Approximate values from a learned model for materials that may not exist.

compound  space group  system  functional  remark  result
ordered W0.5Mo0.5SeS  P-6m2, hexagonal  Nb at the W position (Nb_W)  ML-HSE  further charges may be stable  transition level ε(0/-1) measured from the VBM 0.1 eV
Ag(001)/anti-CdI2-type Ta2C(01−12)  -  -  ML-r²SCAN+rVV10  this method failed a lab check  work of separation W_sep 2.7 J/m²